Surrogate-model predictions

{"formula": "monoclinic O2Zr", "sg": "P2_1/c", "case": "Si atom occupying a Zr lattice site paired with a W atom occupying a Zr lattice site", "xc": "ML-predicted HSE06 hybrid DFT", "remark": "shallow levels aren't counted", "charge-state transition level (0/1-) under the CBM [eV]": 0.47}
{"formula": "MgO", "sg": "Fm-3m", "case": "Li atom occupying a Mg lattice site paired with a Sb atom occupying a Mg lattice site", "xc": "ML-HSE06 hybrid DFT", "remark": "shallow levels aren't counted", "charge-state transition level (1+/0) under the CBM [eV]": 3.19}
{"formula": "quartz (O2Si)", "sg": "P3_221", "case": "Re atom occupying a Si lattice site paired with a Si-site vacancy", "xc": "ML-estimated HSE06 hybrid DFT", "remark": "shallow levels aren't counted", "charge-state transition level (2+/1+) under the CBM [eV]": 6.79}
{"formula": "HfO2", "sg": "Pca21", "case": "interstitial Na next to interstitial O", "xc": "ML-HSE06 hybrid DFT", "remark": "shallow levels aren't counted", "charge-state transition level (2+/1+) under the CBM [eV]": 5.5}